ZrSiB₂As₂O₁₂ (space group P1̄, No. 2) by ML-r²SCAN+rVV10, averaged at 300 K → mean hole effective mass mh* 5 m₀
CaSe₃ (space group C2/m, No. 12) by ML-r²SCAN+rVV10 → hole effective mass mh* 0.8 m₀
Zn3(AsO4)2·8H2O (space group C2/m) by ML-r²SCAN+rVV10 → hole effective mass mh* 8 m₀
GeS (space group R3m, No. 160) by ML-HSE06 with spin-orbit coupling where it matters, averaged at 300 K, over all directions → average hole effective mass (HSE06) 0.28 m₀
RbAcSiTe₄ (space group P2₁/m, No. 11) by ML-r²SCAN+rVV10 → hole effective mass mh* 0.6 m₀
Sr₂Fe₂O₂Te₃ (space group C2/m, No. 12) by ML-r²SCAN+rVV10 → hole effective mass mh* 0.8 m₀
C₁₀H₁₆N₂Se₃S₄ (space group C2/c, No. 15) by ML-r²SCAN+rVV10 → hole effective mass mh* 6 m₀
Cr3In2As6Se3O18 (space group P-1) by ML-r²SCAN+rVV10, without spin-orbit coupling, averaged at 300 K, over all directions → mean hole effective mass mh* 17 m₀
Mg₂RuO₄ (space group Imma, No. 74) by ML-r2SCAN → hole effective mass mh* 2.6 m₀
Ba₃Ge₂S₂ (space group P2/c, No. 13) by ML-r2SCAN → hole effective mass mh* 1.0 m₀
Cs₄PbCl₆ (space group R3̄c, No. 167) by ML-r²SCAN+rVV10 → hole effective mass mh* 9 m₀
C₂₄F₁₄O₄ (space group P1̄, No. 2) by ML-r²SCAN+rVV10 → hole effective mass mh* 5 m₀